crystal, space group, system, functional, remark, result
tetragonal Mn2Mg3O5, I4/mmm, -, ML-DFT (r2SCAN), -, static dielectric constant 13.8
hexagonal beryllium telluride, P6_3mc, (20-21) slab, an ML model of the study of adsorption in HSE06 (starting from r2SCAN's structures), -, adsorption energy of S by HSE06 0.24 eV
amorphous Al0.59Y0.3Si0.11Ox, -, -, an ML model of a learned potential, -, density 3.63 g/cm³
monoclinic Al3TlN4, Cm, -, "ML-HSE06 with spin-orbit coupling where it matters, over all directions", -, mean electron effective mass 0.30 m_e
monoclinic W2SrSe2S3, Pc, temperature: 300, ML-DFT (r2SCAN), -, mean lattice thermal conductivity with one isotope of each element at 300 K by the Boltzmann equation in r2SCAN 3.4 W/(m K)
magnesium oxide, -, vanadium substitutional on Mg, ML-DFT (r2SCAN), further charges may be stable, transition level above valence band (+1/0) 4.17 eV
β-Al0.75In0.5Ga0.75O3/β-Al0.5Ga1.5O3 heterostructure on β-Al0.75Ga1.25O3(001), -, -, an ML model of a dielectric-dependent hybrid with spin–orbit coupling, this method failed a lab check, hole barrier from the first layer into the second 0.19 eV
ScAs on 3C-SiC(110), -, -, ML-r2SCAN with HSE06 band edges, this method failed a lab check, electron barrier 0.62 eV